Approximate values: calculated results with some random noise added.

Based on approximate HSE, the binding energy of the complex ((F_O–Va_Ti)′′′ formed from F_O• + Va_Ti′′′′, > 0 is attractive) for F on O's site next to a vacancy of Ti in rutile TiO2 (P42/mnm) (remark: sensitive to the host's soft mode; F_O–v_Ti can rearrange into a lower defect) is estimated at 0.26 eV.
At the approximate PBE0 level, the binding energy of the complex ((Al_Si–N_O)× formed from Al_Si× + N_O×, > 0 is attractive) for a nearest-neighbor Al_Si–N_O pair in α-quartz silica (P3₂21) is 1.05 eV.
For a nearest-neighbor Va_O–Hᵢ pair in alpha-quartz silica (P3₂21) (remark: v_O–H_i(+3) is lower with its parts further apart; v_O–H_i(+3) may not be converged), the binding energy of the complex ((Va_O–Hᵢ)••• formed from Va_O•• + Hᵢ•, > 0 is attractive) expected from approximate r²SCAN is -1.74 eV.
The approximate PBE0 functional places the binding energy of the complex ((Mg_Al–Mg_Al)′ formed from Mg_Al′ + Mg_Al×, > 0 is attractive) for a nearest-neighbor Mg_Al–Mg_Al pair in aluminum nitride (AlN) at about 0.40 eV.
The binding energy of the complex ((N_C–Va_C)′ formed from N_C× + Va_C′, > 0 is attractive) that approximate r²SCAN assigns to a nearest-neighbor N_C–Va_C pair in cubic diamond (carbon) is about 3.8 eV.
This section concerns a nearest-neighbor C_O–Y_Al pair in α-alumina (R3̄c), whose binding energy of the complex ((C_O–Y_Al)• formed from C_O• + Y_Al×, > 0 is attractive) in approximate PBE0 is about 0.62 eV.
Within the approximate r²SCAN approximation, the binding energy of the complex ((F_O–Sr_Hf)• formed from F_O• + Sr_Hf×, > 0 is attractive) for F on O's site next to Sr on Hf's site in monoclinic HfO2 (P21/c) (remark: the host may rearrange around F_O–Sr_Hf(+1); the host may rearrange around Sr_Hf(0)) takes the value 0.34 eV.
According to approximate HSE, the binding energy of the complex ((C_O–La_Zr)• formed from C_O•• + La_Zr′, > 0 is attractive) for a nearest-neighbor C_O–La_Zr pair in HZO (HfZrO₄) (Pc, atomically ordered alloy) equals about 0.9 eV.
Modelling a nearest-neighbor Zn_Ga–Va_Ga pair in IGZO (InGaZnO₄) (P2/m, atomically ordered alloy) (remark: Zn_Ga–v_Ga(-4) may not be converged; v_Ga can rearrange into a lower defect) with approximate r²SCAN, one finds that the binding energy of the complex ((Zn_Ga–Va_Ga)′′′′ formed from Zn_Ga′ + Va_Ga′′′, > 0 is attractive) is -1.13 eV.
Our approximate HSE estimate of the binding energy of the complex (Fermi level at the conduction band minimum, > 0 is attractive) for a nearest-neighbor B_Ga–Va_Ga pair in gallium nitride (GaN) (remark: B_Ga–v_Ga can rearrange into a lower defect) is 0.44 eV.
